Estimated by a model fitted to DFT

Within ML-predicted r2SCAN+rVV10, zirconium(0001) on a W5Si3-type pentatungsten trisilicide (101) substrate (remark: this method has passed no lab check, and failed one on pairs that react) is found to have a work of separation W_sep of 4.46 J/m2.